Properties predicted by machine learning for known or invented materials (not first-principles results):

ML-r2SCAN+rVV10 run on Ag24RuPd7Te32 (#8) finished: highest magnetic moment on any atom = 0.83 Bohr magnetons
ML-r²SCAN run on ZrNi7 (#225) finished: universal anisotropy index A^U = 0.66
ML-r2SCAN+rVV10 and r2SCAN run on Cr2Ba2S5 (#160) finished: E_bind of the hole polaron = 64 meV
ML-r²SCAN run on ZrCu7Pt5Au3 (Cmcm) finished: SOC-corrected formation energy = -0.27 eV atom⁻¹